Values estimated by a neural network for known or invented materials.

[ML-r²SCAN+U] MnSr4F10 (space group #166): compression modulus = 77 GPa
[ML-r²SCAN+rVV10] Sr3Mg2TeO3 (space group P4/nmm): compression modulus = 65 GPa
[ML-r²SCAN+rVV10] CdBa2S3 (space group #62): compression modulus = 46.6 GPa
[ML-r2SCAN meta-GGA] Pt15Ni10Zn12Mg5O8 (space group #99): compression modulus = 185 GPa